Compound  Space group  System  Method  Result
ZnMnSiO4  Cmcm  -  ML-r2SCAN  K0 150 GPa
CaAlLa3O7  Pmmm  -  ML-r2SCAN  electronic part of the relative permittivity at the r²SCAN level 4.20
GaNaK2F6  Fm-3m, cubic  -  ML-HSE06  formation energy per atom -2.96 eV per atom
BaVO6P  P21/c, monoclinic  at 300 K  ML-r2SCAN  κ_lat without phonon-isotope scattering 1.64 W m-1 K-1